Estimated by a model fitted to DFT

ML-predicted hybrid DFT (HSE06) predicts that the Sr_Hf-F_i complex in ferroelectric orthorhombic HfO2 has an Eb (neutral defects, positive = bound) of 1.5 eV.